Neural-network predictions for materials that may not exist (not simulated directly):

We ran ML-r²SCAN on Zn2N (P31) and found that its elastic constant (C33) is 182 GPa. We ran ML-r²SCAN on Ni5Si (No. 123) and found that its elastic constant (C33) is 304 GPa. When Sr2CuCo (No. 11) is calculated with ML-r²SCAN, the elastic constant (C33) is 45 GPa. We ran ML-r²SCAN on V2Os3Al (P-3m1) and found that its elastic constant (C33) is 499 GPa.